These calculated values have been blurred a little, so none is exact

Calculations on diffusion of interstitial palladium in polar orthorhombic hafnium(IV) oxide (net charge 0) with approximate r2SCAN yield an E_mig along [0 0 1] of 0.41 eV.

Calculations on diffusion of interstitial palladium in corundum aluminum(III) oxide (doubly positive, unpaired electrons: 2) with approximate r2SCAN (remark: If the spin changes on the way, to 0 unpaired electrons, the barrier in r2SCAN could be as low as 2.42 eV; If the spin changes on the way, to 0 unpaired electrons, the barrier in HSE06 could be as low as 2.41 eV) yield a 3D migration barrier of 3.47 eV.

Calculations on O migration by the vacancy mechanism in SiC [F-43m] (3C, on Si's site, paired with a vacancy of Si, charge -2, unpaired electrons: 2) with approximate r2SCAN (remark: If the spin changes on the way, to 0 unpaired electrons, the barrier in r2SCAN could be as low as 6.79 eV; If the spin changes on the way, to 0 unpaired electrons, the barrier in HSE06 could be as low as 6.85 eV; In r2SCAN, in the smaller cell, this record's own spin lies at only 7.41 eV at the highest saddle of the path with 0 unpaired electrons) yield a 3D migration barrier of 8.68 eV.

With approximate HSE06, we obtain for the germanium–vacancy pair (Ge_Si–V_Si) in elemental silicon a (2+/1+) thermodynamic transition level above the valence band edge of 0.39 eV.

Calculations on a defect pair of a calcium dopant on a gallium site and an indium dopant on a gallium site (Ca_Ga–In_Ga) in β-gallium sesquioxide [C2/m] with approximate HSE06 yield an E_b (> 0 is attractive) for Fermi level at the host's own trapped hole's level of 0 eV.

Calculations on diffusion of interstitial nickel in zircon-type ZrSiO₄ (net charge 0) with approximate r2SCAN yield an E_mig along [0 0 1] of 0.56 eV.

Calculations on Be on B's site next to interstitial H in BN [F-43m] with approximate HSE06 yield an E_b (> 0 is attractive) for (Be_B-Hᵢ)⁰ from Be_B¹⁻ + Hᵢ¹⁺ of 1.87 eV.

With approximate HSE06, we obtain for a defect pair of a silicon dopant on a gallium site and a nitrogen-site vacancy (Si_Ga–V_N) in gallium mononitride a (2+/1+) thermodynamic transition level above the valence band edge of 2.03 eV.

Calculations on Be on Al's site next to C on As's site in zinc-blende AlAs [F-43m] with approximate HSE06 yield an E_b (> 0 is attractive) for (Be_Al-C_As)¹⁻ from Be_Al¹⁻ + C_As¹⁻ + h⁺ of -0.39 eV.

Calculations on a defect pair of a tin dopant on a silicon site and an oxygen interstitial (Sn_Si–Oᵢ) in α-quartz silicon(IV) oxide with approximate HSE06 yield an E_b (> 0 is attractive) for (Sn_Si-Oᵢ)⁰ from Sn_Si⁰ + Oᵢ⁰ of -0.37 eV.

Calculations on a defect pair of an aluminum dopant on a zirconium site and an yttrium dopant on a hafnium site (Al_Zr–Y_Hf) in ordered Hf₀.₅Zr₀.₅O₂ [Pc] (compositionally ordered alloy) with approximate HSE06 yield an E_b (> 0 is attractive) for (Al_Zr-Y_Hf)⁰ from Al_Zr⁰ + Y_Hf⁰ of 1.53 eV.

With approximate HSE06, we obtain for a defect pair of a tin dopant on a gallium site and an interstitial hydrogen atom (Sn_Ga–Hᵢ) in gallium monoarsenide an E_b (> 0 is attractive) for neutral defects of 1.55 eV.